Properties predicted by machine learning.

compound	symmetry	system	functional	specific surface energy [J m⁻²]
Rb4MgH6	R-3c	(01-12) surface	ML-r²SCAN+rVV10	0.32
(210) Hf6PtSb surface	Pm-3, #200	-	ML-r2SCAN	1.81
(010) Hg5Br2 surface	C2/c, #15	-	ML-r²SCAN+rVV10	0.30
(210) BiInSe3 surface	Pnma, #62	-	ML-r²SCAN+rVV10	0.39
(331) Li2CoSn surface	F-43m, #216	-	ML-r2SCAN	0.86
(40-1) Na2Si7As6 surface	C2/m, #12	-	ML-r2SCAN	0.46
(110) SrFe3Al2 surface	Cmmm, #65	-	ML-r2SCAN	1.24
(10-11) Ba8Bi15CrO32 surface	R-3m, #166	-	ML-r2SCAN	0.49
(001) V5Fe6Si3Ge surface	I4/mmm, #139	-	ML-r2SCAN	2.46
Zr6Ru6IrZn	C2/m	(331) surface	ML-r2SCAN	2.38
(101) Ga2Se2S5 surface	C2/m, #12	-	ML-rev-vdW-DF2	0.16
(10-11) In5Si2 surface	P3m1, #156	-	ML-r2SCAN	0.47